Surrogate-model predictions for materials that may not exist (not simulated directly):

ML-HSE06 hybrid DFT gives Nb incorporated on the Ti sublattice in Ca2 O10 Si2 Sn1 Ti1 (space group #2) (remark: further charges may be stable) a transition level above valence band (+1/0) of 3.84 eV.
ML-HSE06 hybrid DFT predicts that a-Ga45Ge22Sb7Si26 (remark: a learned potential made the glass) has an estimated gap without tail states of 1.80 eV.